Calculated results with some random noise added

Within approximate HSE06, C on B's site next to O on N's site in BN (F-43m) is found to have a (0/-) acceptor level above the valence band of 6.31 eV.

Within approximate HSE06, the Oᵢ-Hf_Al complex in α-Al₂O₃ is found to have a (2+/+) double donor level above the valence band of 0.79 eV.

The Mg_Hf-Mg_Hf complex in monoclinic HfO₂ (P2₁/c, no. 14) was studied in approximate HSE06 (remark: the host may rearrange around Mg_Hf–Mg_Hf(-1)), where its (-/2-) double acceptor level above the valence band equals 1.93 eV.

Mn on Ga's site next to Sn on Ga's site in wurtzite GaN (P63mc) was studied in approximate HSE06, where its (+/0) donor level above the valence band equals 1.65 eV.

La on Zr's site next to Si on Zr's site in monoclinic ZrO2 (P21/c) was studied in approximate HSE06 (remark: the host may rearrange around La_Zr–Si_Zr(+1); the host may rearrange around La_Zr–Si_Zr(+2)), where its (2+/+) double donor level above the valence band equals 0.36 eV.

Within approximate HSE06, Ge on Si's site next to interstitial F in α-quartz SiO2 (P3221) (remark: Ge_Si–F_i(+1) can rearrange into a lower defect; Ge_Si–F_i can rearrange into a lower defect) is found to have a (+/0) donor level above the valence band of 0.88 eV.

The Hᵢ-Mg_Si complex in 4H-SiC (P6₃mc, no. 186) was studied in approximate HSE06, where its (+/0) donor level above the valence band equals 0.22 eV.

Within approximate HSE06, the Na_Zn-Na_Zn complex in wurtzite ZnO is found to have a (-/2-) double acceptor level above the valence band of 0.81 eV.

Within approximate HSE06, Al_Si in sinoite (Si₂N₂O) is found to have a (0/-) acceptor level above the valence band of 1.27 eV.

Within approximate HSE06, F on O's site next to Ga on Mg's site in MgO (Fm-3m) is found to have a (2+/0) transition level above the valence band of 4.86 eV.

The In_Ga-Fe_Ga complex in β-Ga₂O₃ (C2/m, no. 12) was studied in approximate HSE06, where its (0/-) acceptor level above the valence band equals 4.04 eV.

Within approximate HSE06, B on Si's site next to B on Si's site in beta-Si3N4 (P63/m) (remark: the host may rearrange around B_Si–B_Si(0)) is found to have a (0/-) acceptor level above the valence band of 1.71 eV.

Within approximate HSE06, N on O's site next to interstitial H in rutile SnO2 (P42/mnm) is found to have a (+/0) donor level above the valence band of 0.77 eV.

Within approximate HSE06, the P_Si-B_Si complex in HfSiO₄ (I4₁/amd, no. 141) is found to have a (+/0) donor level above the valence band of 0.96 eV.

Within approximate HSE06, the Ti_Al-Ge_Al complex in w-AlN is found to have a (+/-) transition level above the valence band of 3.78 eV.

The Ge_Y-Ge_Y complex in C-type Y₂O₃ was studied in approximate HSE06 (remark: some electrons of Ge_Y–Ge_Y(-4) may be the host's own; the host may rearrange around Ge_Y–Ge_Y(-4)), where its (2-/4-) transition level above the valence band equals 5.69 eV.

Within approximate HSE06, the V_Si-Sn_Si complex in diamond cubic Si (Fd-3m, no. 227) is found to have a (-/2-) double acceptor level above the valence band of 1.06 eV.

As on Ge's site next to Sb on Ge's site in diamond-cubic Ge (Fd-3m) was studied in approximate HSE06, where its (2+/0) transition level above the valence band equals -0.07 eV.

Within approximate HSE06, the W_Hf-Al_Hf complex in ZrHfO₄ (Pc, no. 7) (modeled as an ordered alloy) is found to have a (0/-) acceptor level above the valence band of 4.04 eV.

Within approximate HSE06, the V_La-Sr_La complex in hexagonal La₂O₃ (remark: the host may rearrange around Sr_La–v_La(0); the host may rearrange around Sr_La–v_La(-2)) is found to have a (0/2-) transition level above the valence band of 1.5 eV.

The Zn_In-Mo_In complex in bixbyite In₂O₃ was studied in approximate HSE06, where its (2+/+) double donor level above the valence band equals 2 eV.

The S_As-S_As complex in zinc blende GaAs was studied in approximate HSE06 (remark: the host may rearrange around S_As–S_As(0)), where its (2+/0) transition level above the valence band equals 1.1 eV.

The La_Zr-La_Zr complex in ZrSiO₄ (I4₁/amd, no. 141) was studied in approximate HSE06, where its (0/-) acceptor level above the valence band equals 0.67 eV.

Within approximate HSE06, the S_C-P_C complex in C (Fd-3m, no. 227) is found to have a (-/2-) double acceptor level above the valence band of 5.69 eV.

The Zn_Cu-Cl_O complex in Cu₂O (Pn-3m, no. 224) was studied in approximate HSE06 (remark: the host may rearrange around Cl_O–Zn_Cu(-1)), where its (0/-) acceptor level above the valence band equals 1.83 eV.